Estimates, from a fitted model

Columns: ML-estimated high-frequency relative permittivity; ML-estimated temperature of fusion [K]; ML-estimated thermal conductivity [W/(m K)]; ML-estimated energy of formation [eV/atom]; ML-estimated bandgap [eV]
SrAuCoO4: 5.1, 1500, 2.75, -1.56, 1.49
Fe0.9Cu0.1Sc2S4: 6.6, 1700, 3.03, -1.69, 1.68
Mg0.06Sc0.94N: 8.6, 3000, 15.1, -2.10, 1.36
Ta3Br8: 6.3, 900, 1.43, -1.03, 0.72
Y2Se3: 6.4, 1900, 2.59, -2.14, 2.22
HoIr4F15: 3.24, 950, 2.32, -2.00, 2.46
Bi3N5: 11.6, 900, 6.8, 0.56, 0.97
Fe(AlO2)3: 3.67, 1900, 9.5, -3.00, 2.94
Te3P4: 14.6, 640, 2.18, 0.00, 1.22
K3GaSe3: 3.84, 1000, 0.96, -1.29, 2.82
CoPt1.2Ru1.8O6: 11.2, 1500, 6.3, -1.04, 0.67
chalcopyrite BeGeAs2: 10.5, 1400, 36.2, -0.21, 1.44
Ca2Gd3P2F23: 1.95, 860, 1.57, -3.78, 8.88
Bi2PtSe4: 18.6, 1100, 1.13, -0.34, 0.43
Pb1.83Mg0.15Nb1.85O6.39: 5.7, 1400, 1.15, -2.32, 3.43
Co1.4In1.6V2S2: 16.1, 1400, 2.94, -0.61, 0.04
NdTiO4: 4.88, 2000, 2.30, -3.55, 3.52
Ge3(BiSe3)4: 14.5, 950, 0.71, -0.33, 0.76
Fe2S3: 12.2, 1200, 5.1, -0.54, 0.82
LiLaS2: 5.6, 1700, 1.84, -2.12, 3.08
Ga0.9In0.1P: 9.1, 1500, 23.9, -0.50, 2.24
Cs0.06K0.94F (Fm-3m, #225): 1.86, 1100, 3.58, -2.94, 10.35
Al3CoCN5: 4.33, 1700, 8.2, -0.92, 3.01
KGa(MoO4)2 (P-3m1): 3.26, 1200, 2.79, -2.10, 4.08
TlInN2: 8.9, 1200, 19.3, 0.27, 0.66
Sb1.953Bi0.047Te3: 49.1, 870, 1.28, -0.13, 0.23
Hf0.81Y0.19O1.9: 4.26, 2600, 2.14, -3.86, 5.44
Fe0.5Al1.5SiO4: 2.68, 1800, 4.37, -3.04, 3.96
NaBr0.3I0.7: 2.96, 930, 1.20, -1.59, 5.67
KLaO3: 3.37, 1500, 1.90, -2.48, 4.06
Si0.0475Ge0.9025Se: 12.6, 810, 1.29, -0.28, 1.26
Al0.12Ga0.38In0.5P0.95As0.05: 9.0, 1300, 7.2, -0.45, 1.99